Estimated by a model fitted to DFT

Formula & Method & Remark & Result \\
\hline
body-centered cubic tungsten(111) grown on hexagonal BaAgP(0001) & ML-estimated r²SCAN+rVV10 & this method failed a lab check: work of separation & work of separation per unit area 0.96 J/m2 \\
Pa-3 PdAs2(111) on Fm-3m BaF2(111) & ML-estimated r²SCAN+rVV10 & this method failed a lab check: work of separation & work of separation per unit area 0.64 J/m2 \\
CaCu5-type ThIr5(10-10) grown on grossite calcium dialuminate (100) & ML-estimated r²SCAN+rVV10 & this method failed a lab check: work of separation & work of separation per unit area 1.92 J/m2 \\
1T-PtTe2(0001) grown on silica(001) (P4_12_12) & ML-estimated r²SCAN+rVV10 & this method failed a lab check: work of separation & work of separation per unit area 0.68 J/m2 \\
strontium fluoride (110)/tin(100) interface & ML-estimated r²SCAN+rVV10 & this method failed a lab check: a work of adhesion's change between two substrates & interface separation energy 0.32 J/m2 \\
hexagonal Sc5Ge3(10-10) grown on body-centered cubic tungsten(111) & ML-estimated r²SCAN+rVV10 & - & work of separation per unit area 3.98 J/m2 \\
cubic cobalt disilicide (110) grown on face-centered cubic aluminum(100) & ML-estimated r²SCAN+rVV10 & - & work of separation per unit area 2.74 J/m2 \\
cubic sodium sulfide (111) grown on rhombohedral bismuth triiodide (0001) & ML-estimated r²SCAN+rVV10 & - & work of separation per unit area 0.31 J/m2 \\
monoclinic Hf2Te(001) grown on cubic PdCu3(100) & ML-estimated r²SCAN+rVV10 & - & work of separation per unit area 2.19 J/m2 \\
CsCl-type YAg(111) grown on zinc-blende silver iodide (111)B & ML-estimated r²SCAN+rVV10 & this method failed a lab check: work of separation & work of separation per unit area 1.83 J/m2 \\
cubic sodium selenide (111) grown on orthorhombic calcium stannate (010) & ML-estimated r²SCAN+rVV10 & - & work of separation per unit area 1.11 J/m2 \\
PtCoO2(01−12)/chromium(110) interface & ML-estimated r²SCAN+rVV10 & this method has passed no lab check, and failed one on pairs that react & interface separation energy 3.7 J/m2 \\
tetragonal neodymium oxybromide (001) grown on cubic potassium chloride (100) & ML-estimated r²SCAN+rVV10 & - & work of separation per unit area 0.16 J/m2 \\
Pm-3m HoMg(110) on Pnma Ir2Si(010) & ML-estimated r²SCAN+rVV10 & - & work of separation per unit area 3.92 J/m2 \\
cubic silicon(110) grown on cubic ScNiBi(110) & ML-estimated r²SCAN+rVV10 & - & work of separation per unit area 2.18 J/m2 \\
I4/m Nb21S8(100) on Fm-3m TbN(100) & ML-estimated r²SCAN+rVV10 & this method failed a lab check: work of separation & work of separation per unit area 2.45 J/m2 \\